Machine-learning estimates for known or invented materials (not first-principles results).

## F6MgRu (R-3)
ML-r2SCAN+U results
average phonon wavenumber: 311 1/cm

## Ir4La2PdRh3 (P-4m2)
ML-r2SCAN results
volume: 18 Å^3/atom

## AsOBr (P21/c)
ML-r2SCAN+rVV10 results
conduction-band density-of-states effective mass: 1.6 m_0

## AgB24Ru35Sr12 (F-43m)
ML-r2SCAN results
density of states at the Fermi energy: 0.7 per eV per atom

## GeMo4N8Sr3 (P6_3/mmc), neutral N vacancy
ML-r2SCAN results
vacancy-induced change in total magnetic moment: 0.24 μB

## Bi4SSe5 (Cm)
ML-r2SCAN+rVV10 and r2SCAN results
polaron binding energy for electrons: 13 meV

## Ba2GaGeN (P2_1/m), interstitial H, at the defect's most favorable μ limit
ML-r2SCAN+rVV10 with HSE06 band edges results
remark: further charges may be stable
E_f(q = 0, E_F = E_VBM): 0.6 eV

## BrF2HgK (P2_1/m)
ML-r2SCAN+rVV10 shifted to the HSE06 gap results
direct absorption onset at α = 10 μm⁻¹: 4.5 eV